# Estimates from a network trained on simulations for known or invented materials (not calculations)

| crystal | space group | case | theory | ionization potential (IP) [eV] |
|---|---|---|---|---|
| CaSb4O11 | P6322 | (0001) surface | ML-r²SCAN | 6.09 |
| AgGaO2 | R-3m | (11-26) surface | ML-PBEsol | 5.28 |